Q: What does ML-r²SCAN+rVV10 with HSE06 band edges give for a tetragonal AlInAs2(100) [zincblende (110)]/cubic Ge(100) heterostructure, lattice match 2?
A: The valence offset (film less substrate) is -0.80 eV.

Task: estimate the ML-r2SCAN meta-GGA result for Ti2WSi2N in #71.
Answer: estimated band gap 0.00 eV

Task: estimate the ML-r²SCAN+rVV10 result for BaAu2SiS4 in I222 (at 300 K).
Answer: isotopically pure lattice thermal conductivity 1.47 W/(m K)

Q: What does ML-r2SCAN meta-GGA give for Ti2Mn12Bi7 in #174?
A: The formation energy is 0.00 eV per atom.

Q: What does ML-r²SCAN with HSE06 band edges give for the CaPb3–β-Ga2O3(001) interface (remark: this method failed a lab check)?
A: The electron barrier is 0.17 eV.

Q: What does ML-r²SCAN+rVV10 give for Sr3Zn2P2(10-1) in #11?
A: The work function is 2.62 eV.

Task: estimate the ML-HSE06 with spin–orbit coupling result for Al0.4375Ga0.5625As0.375P0.625/In0.375Ga0.625As0.9375P0.0625 on ZnS0.4375Se0.5625(001) (remark: this method failed a lab check).
Answer: electron barrier from the first layer into the second -0.37 eV

Q: What does ML-r2SCAN meta-GGA give for Ta2FeCo9 in #123?
A: The plasma frequency is 3.49 eV.

Task: estimate the ML-HSE06 with spin–orbit coupling result for GaP/GaAs on InAs(001) (remark: this method failed a lab check).
Answer: electron barrier from the first layer into the second -0.09 eV

Task: estimate the ML-r2SCAN meta-GGA result for La2Hg5Sb3(131) in #65.
Answer: work function 3.91 eV

Q: What does ML-r²SCAN+rVV10 give for P21/c XeF4(10-2) on Ibam Na3AgO2(110) (remark: this method failed a lab check)?
A: The work of separation is 1.84 J/m².

Q: What does ML-r²SCAN+rVV10 give for Rb3Am3NbW2S14O4 in #160?
A: The plasma frequency is 0.39 eV.

Q: What does ML-r²SCAN with hybrid band edges give for the Ta0.6Ti0.4O2.3/GaN interface (remark: a learned potential made the glass; this method failed a lab check)?
A: The electron barrier is 0.97 eV.

Task: estimate the ML-r2SCAN meta-GGA result for Al2O3 with a LaPd overlayer (remark: a learned potential made the glass; this method failed a lab check).
Answer: effective work function 3.40 eV

Q: What does ML-r2SCAN meta-GGA give for V2Sc3Al4 in #12?
A: The plasma frequency is 1.71 eV.

Q: What does ML-r²SCAN+rVV10 give for CsLiThTe3 in #63?
A: The electron effective mass is 0.80 electron masses.

Q: What does ML-r2SCAN meta-GGA give for NaLi2AgF4 in #12?
A: The hole mass is 4.3 m_e.

Q: What does ML-r²SCAN+rVV10 give for antifluorite Ir2P(110) grown on half-Heusler ZrCoBi(110), lattice match 2 (remark: this method failed a lab check)?
A: The work of separation is 3.55 J/m².

Task: estimate the ML-r²SCAN+rVV10 result for amorphous Pb0.44Ti0.34La0.14W0.08O1.57 (remark: a learned potential made the glass).
Answer: formation energy -2.58 eV/atom

Q: What does ML-r2SCAN meta-GGA give for Ge in dilute solid solution in Ag (silver) in #225?
A: The heat of solution from its element is 0.46 eV.

Q: What does ML-r2SCAN meta-GGA give for a pair of Sc_Y and Y_Sc antisite defects in YSc5As6 in #12 (charge: 0)?
A: The energy to exchange two nearby atoms is 0.13 eV.

Task: estimate the ML-r²SCAN on a learned potential's paths result for Tl migration by the interstitial mechanism in SmAlTl in P-62m (path: the easiest).
Answer: migration barrier 0.31 eV

Task: estimate the ML-HSE06 with spin-orbit coupling where it matters, over all directions result for Sc2InGa4N7 in #33.
Answer: electron effective mass 0.29 electron masses

Task: estimate the ML-r2SCAN meta-GGA result for a neutral Ni vacancy (V_Ni) in Ni5Sn3 in #13 (Ni-rich).
Answer: formation energy 0.28 eV